Estimates for ideal, clean interfaces

| compound | functional | remark | work of separation [J/m²] |
|---|---|---|---|
| Fm-3m Pt(110) on P-3m1 Pr2O3(01-11) | surrogate r2SCAN+rVV10 | this method failed a lab check: work of separation | 1.99 |
| Al (111) deposited on CaCO3 (10−14) | surrogate r2SCAN+rVV10 | this method failed a lab check: a work of adhesion's change between two substrates | 0.58 |
| tetragonal AgGaSe2 (101) deposited on orthorhombic RbO (001) | surrogate r2SCAN+rVV10 | - | 0.31 |
| Pm-3m ZrIr3(111) on Pnma NiGe(011) | surrogate r2SCAN+rVV10 | - | 3.3 |
| P6422 TaSi2(0001) on Fd-3m Ge(111) | surrogate r2SCAN+rVV10 | this method failed a lab check: work of separation | 2.23 |
| I4/mmm In(001) on P6/mmm YSi2(10-11) | surrogate r2SCAN+rVV10 | - | 1.09 |
| tetragonal Hf3Si2 (110) deposited on InSe (0001) [P63/mmc] | surrogate r2SCAN+rVV10 | this method failed a lab check: work of separation | 2.43 |
| B1 ThSe (100) deposited on cubic SrCl2 (110) | surrogate r2SCAN+rVV10 | this method failed a lab check: work of separation | 0.52 |
| I4/mcm KN3(001) on Fd-3m ZnGa2O4(100) | surrogate r2SCAN+rVV10 | - | 1.31 |
| Ca (001) deposited on quartz-structured SiO2 (0001) | surrogate r2SCAN+rVV10 | this method failed a lab check: a work of adhesion's change between two substrates | 0.3 |
| rhombohedral Ni3Se2 (01-12) deposited on cubic ScB12 (110) | surrogate r2SCAN+rVV10 | - | 1.59 |
| La (001) deposited on SrO (110) | surrogate r2SCAN+rVV10 | this method failed a lab check: a work of adhesion's change between two substrates | 1.51 |
| F-43m GaP(110) on I-42d ZnSiAs2(110) | surrogate r2SCAN+rVV10 | - | 1.94 |
| orthorhombic Ni2Si (100) deposited on cubic Sc4C3 (100) | surrogate r2SCAN+rVV10 | this method failed a lab check: work of separation | 3.87 |
| FeSi-type PdGa (100) deposited on tetragonal Ta2Ni (101) | surrogate r2SCAN+rVV10 | - | 3.83 |
| cubic LaRu2 (110) deposited on monoclinic Bi2In4S9 (100) | surrogate r2SCAN+rVV10 | this method failed a lab check: work of separation | 1.65 |
| Sb (0001) deposited on Li2O (111) | surrogate r2SCAN+rVV10 | this method failed a lab check: a work of adhesion's change between two substrates | 0.29 |
| tetragonal MoSi2 (101) deposited on tetragonal NbAs (101) | surrogate r2SCAN+rVV10 | - | 2.71 |
| Pm-3m TbHg(111) on Fm-3m ScSe(100) | surrogate r2SCAN+rVV10 | - | 1.31 |
| P-31m InSiTe3(0001) on P-3m1 MgCl2(0001) | surrogate r2SCAN+rVV10 | - | 0.17 |
| P6/mmm AlB2(0001) on I-42d AgAlS2(103) | surrogate r2SCAN+rVV10 | this method failed a lab check: work of separation | 1.05 |
| γ-Ni (100) deposited on cubic Nb3Al2C (100) | surrogate r2SCAN+rVV10 | - | 4.41 |
| P63/mmc Os(10-10) on Pnma BaCO3(101) | surrogate r2SCAN+rVV10 | this method failed a lab check: work of separation | 0.85 |
| hexagonal C (0001) deposited on face-centered cubic Rh (111) | surrogate r2SCAN+rVV10 | - | 0.7 |